Estimates, from a fitted model

Table. ML-estimated Debye temperature [K].
GaAu2Pr | 169
Mo4Pt2Te8 | 173
NiIrSi6 (space group Im-3, No. 204) | 446
NiCuAl2Ge4 | 355
Sr2CuTe0.18W0.82O6 | 367
NbCrS0.06N0.94 | 580
Zr6Zn5Sn | 323
Cs3AlCd3Te6 | 126